Estimated by a model fitted to DFT

Within ML-estimated HSE06, Be at a Hf site next to W on the Hf site in monoclinic HfO2 (remark: shallow levels aren't counted) is found to have a 0/-1 charge-state transition energy above the VBM of 3.41 eV.
Within ML-predicted HSE06, interstitial Cl next to interstitial F in 4H-SiC (remark: shallow levels aren't counted) is found to have a transition level above valence band (+2/0) of 0.63 eV.